Within an ML model of a dielectric-dependent hybrid+SOC, the interface of β-AlₓIn₁₋ₓGaO₃ (x = 0.75) with β-(AlₓGa₁₋ₓ)₂O₃ (x = 0.25), coherently strained to (001)-oriented β-In₀.₂₅Ga₁.₇₅O₃ (remark: this method failed a lab check) is found to have a valence band lineup (first layer measured from the second layer) of -0.1 eV.